a-AsTeSe (atomic ratio As:Te:Se = 20:38:42) by ML-HSE06 (remark: a learned potential made the glass) -> estimated bandgap energy with band tails omitted 1.59 eV
a-GeAsTeSe (atomic ratio Ge:As:Te:Se = 24:22:16:38) by ML-r2SCAN+D3 (remark: a learned potential made the glass) -> estimated bandgap energy with band tails omitted 1.34 eV
a-Si25.4Mg6.5Sc4.3O63.8 by ML-HSE06 (remark: a learned potential made the glass) -> estimated Eg (with band tails) 5.64 eV
a-GaTeS (atomic ratio Ga:Te:S = 13:18:69) by ML-HSE06 (remark: a learned potential made the glass) -> estimated bandgap energy with band tails omitted 1.73 eV